Estimates, from a fitted model

For each compound: ML-estimated fundamental gap [eV]; ML-estimated H_V [gigapascals]; ML-estimated electronic dielectric constant; ML-estimated heat conductivity [W/m·K]
La2S4Zn, 2.74 3.0 6.5 1.38
SmYO3, 5.39 7.5 4.1 2.53
AgAuHgS4Sn, 1.07 1.3 8 0.67
S4Sb2Zn, 1.79 1.1 8 1.17
Tl2MgSnTe4 (I-42m), 0.73 1.0 11 0.457
HHoNi3O14Pr6, 2.98 7.1 4.5 2.07
chalcopyrite BeGeP2, 1.84 12 9 53
GdAs2ClO4, 3.43 3.0 4.2 2.15
CeRbTe4, 0.97 1.5 9 0.85
FeLa4O10Sb2 (Pbcm, No. 57), 1.65 5.2 4.7 1.59
Br6Rb2Se, 2.05 0.79 4.7 0.56
SmCuIn4Se8, 1.17 2.3 7.4 1.12
CdS0.2Te0.8, 1.46 0.8 6.9 1.86
InHg4As1.97Br4.03, 1.90 0.8 6.4 0.387
BiTeI0.7Br0.3, 0.49 0.79 11 0.59
ErFe0.2Bi1.8IO4, 1.81 3.0 6.1 1.20
Y0.99Ce0.01PO4, 8.55 8.0 3.0 9.9
Sc0.04Bi3B0.96TeO9 (P6_3, No. 173), 2.72 4.5 4.8 1.27
Cs2Te4Zn3 (Ibam, No. 72), 2.73 1.1 5.7 0.78
Yb0.8Pr0.2FeBi2O6, 2.18 6.4 5.5 1.89
As2O7Si, 5.36 8 3.0 9.0
La5Cu6O4Se7, 2.12 3.1 7.4 1.62
Sn0.2Te0.8Cl2, 2.22 0.8 4.6 0.73
Ce2Cl18K8O53, 3.89 1.2 2.6 1.47